Estimated by a model fitted to DFT

compound, theory, remark, work of separation [J/m2]
Zr5Si3 (0001) [P63/mcm]/Pd3Te2 (021) [Cmcm] junction, ML-r²SCAN+rVV10, -, 3.82
RbCl (100) [Fm-3m]/LaBr3 (11-20) [P63/m] junction, ML-r²SCAN+rVV10, -, 0.2
Im-3m Mo(100) on I41/amd Mg2NF(001), ML-r²SCAN+rVV10, this method failed a lab check: work of separation, 1.77
BaAgP (10-12) [P63/mmc]/GeTe (11-20) [R3m] junction, ML-r²SCAN+rVV10, -, 1.12